* K3Al2Bi3 (space group Cmcm): ML-r2SCAN and r2SCAN+rVV10 electronic permittivity 9.5
* MoSiC2 (space group R3m, #160): ML-r2SCAN shear modulus 181 GPa
* Pb (111) on a ScPO4 (100) substrate: ML-r2SCAN+rVV10 (remark: this method failed a lab check) work of separation 0.36 J/m²
* HfSiS–ML WSSe (S side down) interface: ML-r2SCAN+rVV10 unrelaxed work of separation 0.29 J/m²
* ScPd3 (space group Pm-3m, #221), Pd–Sc antisite pair, charge: 0: ML-r2SCAN energy to exchange two nearby atoms 2.10 eV
* Rb2SnSeS2 (space group C2/m, #12): ML-HSE06 estimated band gap 3.02 eV
* Rh15AlSn4 (space group P4/mmm), (110) surface: ML-r2SCAN work function 4.49 eV
* Mo5N6 (space group P63/mcm): ML-PBEsol phonon-limited resistivity at 300 K 75 μΩ cm
* CdAlAsSe (space group R3m, #160), point defect Li_Cd: an ML model of the study of a defect (r2SCAN+rVV10, against HSE06's band edges, with one trapped carrier's self-interaction removed) (remark: further charges may be stable) defect's formation energy in mid-gap, under the growth that favours it 0.50 eV
* Mg7Zn3O10 (space group Pmmm, #47), temperature: 300: ML-r2SCAN mean lattice thermal conductivity with one isotope of each element at 300 K by the Boltzmann equation in r2SCAN 14.1 W/(m K)
* Pbcm CaRa2O4(100) on I-42d CuInTe2(110): ML-r2SCAN+rVV10 with HSE06 band edges valence offset (film less substrate) -1.22 eV
* Y2ZnMnO6 (space group Cc): ML-r2SCAN+U and HSE06 electronic permittivity 4.84